Estimated by a model fitted to DFT

ML-HSE06 predicts that the Li-Si pair (Li_Ga–Si_N) in wurtzite gallium mononitride (space group P63mc) (remark: shallow levels aren't counted) has a (+1/+2) charge transition level below the CBM of 1.89 eV.